compound & method & valence band lineup (HgI₂ measured from CuScS₂) [eV] \\
\hline
trigonal CuScS₂(11-20) covered by tetragonal HgI₂(001) & ML-r2SCAN+rVV10 with HSE06 band edges & -1.18 \\